A machine-learned model estimated all of the following values to approximate the stated functional; they are not calculations or measurements. Some random noise has been added.

The ML-HSE result for the binding energy (positive if they attract) (between neutral defects) of a Mn–P defect pair (Mn_Ge–P_O) in α-quartz GeO2 is about 2.2 eV.
As for Al3Sc(111)/B-terminated HfB2(0001) (aluminium diboride type) with O impurities at 5.4e14 cm⁻² between film and substrate (remark: this method has passed no lab check, and failed one on pairs that react), the interfacial work of separation (both surfaces relaxed, impurity retained by the one that binds it more strongly) with ML-r2SCAN+rVV10 comes out at 2.12 J m-2.
In this work, the relaxed separation work for Mo(110)/HfO2(100) (polar orthorhombic hafnia structure) with F at a dose of 5.3e14 cm^-2 between film and substrate (remark: not checked against measurements) at the ML-r²SCAN level is 1.6 J m-2.
[ML-r²SCAN] The segregation energy for a single B interstitial at the plane of contact between Ir (fcc) and Ge(001) (remark: an idealized interface) is -2.8 eV.
As for Ru at an interstitial site complexed with Mn substituting for Ge (Ruᵢ–Mn_Ge) in tetragonal GeO₂, the binding energy (isolated defects minus complex) for neutral defects with ML-HSE comes out at 3.83 eV.
With the ML-r²SCAN functional, the segregation energy per dopant atom for Zn on a host lattice site at the buried interface of W-covered Ge(110) (remark: an idealized interface) works out to about -0.6 eV.
If you need the capture energy (drop in energy on adding one neutral interstitial to the neutral cluster) for the Ag_i defect added to the Zn2V cluster in Ge, ML-HSE gives 3.2 eV.
ML-r2SCAN+rVV10 predicts the relaxed separation work (lower of the values for leaving the impurity on the film or on the substrate) for the Ag(111)/InTaO4(010) (wolframite type) interface with 0.85 ML of S (remark: this method failed a lab check: a work of adhesion's change between two substrates) to be 0.39 J m-2.
